# Surrogate-model predictions for known or invented materials

crystal & functional & remark & separation work [J m⁻²] \\
\hline
P42/mnm GeO2(100) on P63/mmc MoTe2(0001) & ML-r²SCAN+rVV10 & this method failed a lab check & 0.3 \\
InGaN$_{2}$ (110) [wurtzite (10-10)]/Rh (100) & ML-r²SCAN+rVV10 & this method failed a lab check & 3.0 \\
P-31c Ti3O(10-11) on Pa-3 MgSe2(100) & ML-r²SCAN+rVV10 & this method failed a lab check & 3.8 \\
SrSnO$_{3}$ (010)/CaSe (100) & ML-r²SCAN+rVV10 & this method failed a lab check & 1.8 \\
PdS$_{2}$ (001)/GaAs (110) & ML-r²SCAN+rVV10 & this method failed a lab check & 0.3 \\
Pnma Sb2S3(100) on R-3 CaSnF6(01-12) & ML-r²SCAN+rVV10 & this method failed a lab check & 0.2 \\
BaO$_{2}$ (110)/WSe$_{2}$ (0001) & ML-r²SCAN+rVV10 & this method failed a lab check & 0.4 \\
TiN (100)/PbI$_{2}$ (0001) [4H polytype] & ML-r²SCAN+rVV10 & this method failed a lab check & 0.4 \\
SnO$_{2}$ (110)/SnSe$_{2}$ (0001) & ML-r²SCAN+rVV10 & this method failed a lab check & 0.3 \\
I-4 BAsO4(100) on Imma Ca3GeO(121) & ML-r²SCAN+rVV10 & this method failed a lab check & 2.1 \\
SiC$_{2}$N$_{4}$ (110)/Sb$_{2}$Te$_{2}$Se (0001), fit 2 & ML-r²SCAN+rVV10 & this method failed a lab check & 0.1 \\
MgAl$_{2}$O$_{4}$ (110)/SrNb$_{4}$O$_{6}$ (001) & ML-r²SCAN+rVV10 & this method failed a lab check & 1.5 \\